Estimated by a model fitted to DFT

diamond-cubic Ge (Fd-3m), nearest-neighbor pair of a Se_Ge substitution and N at a Ge site | ML-predicted HSE06 | fixed-charge binding energy for N_Ge(-1) + Se_Ge(+2) → N_Ge–Se_Ge(+1): 1.97 eV
α-quartz SiO2, nearest-neighbour pair of P on the Si sublattice and Y occupying one Si site | ML-HSE06 | energy released by the reaction P_Si(-1) + Y_Si(-1) → P_Si–Y_Si(-2): 0.35 eV